Rough figures, taken from calculations and perturbed at random

The Sr_Hf-Sr_Hf complex in polar orthorhombic hafnium dioxide (Pca21, #29) was studied in approximate DFT-HSE06, where its binding energy (positive if they attract) (Sr_Hf(-2) + Sr_Hf(0) → Sr_Hf–Sr_Hf(-2)) equals 0.19 eV.

Within approximate DFT-HSE06, the Ga_Al-V_O complex in theta-aluminium oxide (C2/m, #12) is found to have a binding energy (positive if they attract) (between neutral defects) of 1.22 eV.

The C_Si-V_Si complex in Si (elemental silicon) was studied in approximate DFT-HSE06, where its binding energy (positive if they attract) (C_Si(0) + v_Si(-1) → C_Si–v_Si(-1)) equals 0.32 eV.

Within approximate DFT-HSE06, C on O's site next to S on O's site in alpha-quartz SiO2 (P3221) (remark: C_O–S_O(+3) may not be converged) is found to have a binding energy (positive if they attract) (C_O(+2) + S_O(+1) → C_O–S_O(+3)) of 0.71 eV.